{"compound": "CaLaAuSn", "space_group": "F4̄3m", "method": "ML-r2SCAN", "interband imaginary permittivity ε″ at 1 eV": 33}